Estimates for ideal, clean interfaces

1. Lu(10-11) (P63/mmc)/Y5Si3(10-10) (P63/mcm) junction: ML-predicted r2SCAN+rVV10 separation work 2.53 J m⁻²
2. Ti(0001) on Ca-ended CaSnO3(010) (orthorhombic perovskite structure): ML-predicted r2SCAN+rVV10 (remark: this method failed a lab check: a work of adhesion's change between two substrates) ideal work of separation (W_sep) 2.09 J m⁻²